Neural-network predictions for possibly hypothetical materials.

According to ML-DFT (r2SCAN), Hf₂Ti₄In₃N₃ (C2/c, no. 15) has a formation energy with spin-orbit coupling of -1.17 eV/atom. According to ML-DFT (r2SCAN), CPN3 (Amm2) has a r2SCAN gap without the coupling of 3.13 eV. According to ML-r2SCAN+SOC, CuAlSb2O8 (C2/c) has a conduction spin splitting coefficient α of 0.0000 eV Å. According to ML-DFT (r2SCAN), Ag₂SnSiS₄ (Pmn2₁, no. 31) has an electron Frohlich coupling of 1.39. At the ML-DFT (r2SCAN) level, ZrNbAsO6 (P-1) shows a Young's modulus of 150 GPa. At the ML-hybrid DFT (HSE06) level, Rb₂BaBr₄ (P2₁, no. 4) shows an estimated least direct gap of 5.56 eV. At the ML-DFT (r2SCAN) level, Y5NiIr4 (P4/mmm) shows a formation energy with spin-orbit coupling of -0.75 eV/atom. According to ML-DFT (r2SCAN), Mg₂Pd₃Zn (Cmmm, no. 65) has a lowest plasma frequency of 5.73 eV. At the ML-hybrid DFT (HSE06) level, K₆FeSb₅S₁₂ (P2₁, no. 4) shows an estimated least direct gap of 2.14 eV. According to ML-DFT (r2SCAN), Sr₃Ag₆Ga₅ (Immm, no. 71) has a states at Fermi level of 0.395 per eV per atom. At the ML-r2SCAN+rVV10 and r2SCAN level, CaP₂S₆ (R3, no. 146) shows a largest harvesting figure of 1.16 GPa. At the ML-DFT (r2SCAN) level, YNi₂Al₄ (Cmmm, no. 65) shows a longitudinal sound speed of 6.57 km/s. At the ML-hybrid DFT (HSE06) level, Cs₂Li₈CeTeO₆ (Cc, no. 9) shows an estimated least direct gap with spin-orbit coupling of 2.34 eV. At the ML-DFT (r2SCAN) level, holmium iron garnet (Ho₃Fe₅O₁₂) shows a hole density of states mass of 3.21 m_e. According to ML-r2SCAN+rVV10, amorphous Si₀.₇₈Mg₀.₂₂OxNy (N/(N+O) = 0.33) (remark: a learned potential made the glass) has a mean bond length of 1.772 Å. At the ML-r2SCAN+rVV10 shifted to the HSE06 gap level, Tl₄La₃YSe₈ (R3̄m, no. 166) shows a refractive index at long wavelengths of 2.69. At the ML-r2SCAN+rVV10 level, Ca₃La₁₀Cu₃Ge₈Bi₈ (Pmm2, no. 25) shows a unscreened plasma energy of free electrons of 2.26 eV. According to ML-DFT (r2SCAN), Sc15MoHf8 (P3m1) has a size of the spin polarisation at Fermi level of 2.3 %. According to ML-DFT (r2SCAN), Ca₄Ta₆Al₂CuRh₈ (P4̄m2, no. 115) has a lowest plasma frequency of 1.67 eV. At the ML-DFT (r2SCAN) level, Sr₂Nb₅ZnH₁₀ (Pmm2, no. 25) shows a colour CIELAB (L*) of 70.9. According to ML-DFT (r2SCAN), C₂Pt₃AuGa₄ (P4̄m2, no. 115) has a bulk over shear modulus of 3.65. At the ML-r2SCAN+rVV10 level, tetragonal Sr₂TiO₄(001) covered by cubic NdCd(110) shows a shortest distance across of 2.30 Å. According to ML-r2SCAN+rVV10, Pt₂Au₂Cu (C2/m, no. 12) has a cohesive energy of 4.76 eV/atom. At the ML-DFT (r2SCAN) level, Ra₃SrCa₂Mo₂O₁₂ (P1, no. 1) shows a mean longitudinal polar phonon of 58.0 meV.